{"compound": "Zr₄TiNb₂Bi intermetallic", "space_group": "No. 200", "method": "ML-DFT (PBEsol)", "bulk elastic modulus [GPa]": 119}